ML-DFT-r2SCAN predicts that Al₁₀Rh (P-43m) (remark: without LO-TO splitting) has a highest optical phonon frequency at Γ of 395 cm^-1.
ML-r2SCAN+rVV10 on a learned potential's paths gives interstitial Mg (Mgᵢ) diffusion in CdMgSe₂ (P-4m2) (ion charge: 2, path: the easiest) a diffusion barrier of 0.79 eV.
ML-r2SCAN+U predicts that AlBCuO₄ (Pnma) has an elastic shear modulus of 110 GPa.
ML-r2SCAN+rVV10 with HSE06 band edges gives RuAl(110) on NaTaO3(010) (orthorhombic perovskite structure) an n-type Schottky barrier of 0.36 eV.
ML-DFT-r2SCAN gives Al₆Cr₂Ge₃Mg₆O₂₄ (P2₁) an electron effective mass m* of 3.2 mₑ.
ML-r2SCAN+rVV10 gives amorphous Ta₀.₄₇La₀.₃₄Y₀.₁₉Ox (remark: a learned potential made the glass) a modulus of elasticity in tension of 92 GPa.
an ML model of the study of adsorption in HSE06+D4 (starting from r2SCAN's structures) gives the O₅Si₂Sr(0 0 1) surface (Pnma) a ΔE_ads(OH) at the HSE06-D4 level of 2.51 eV.
ML-DFT-HSE06 gives amorphous As₀.₆₂Al₀.₂₃S₀.₁₂Ge₀.₀₃ (remark: a learned potential made the glass) a predicted bandgap without tail states of 2.20 eV.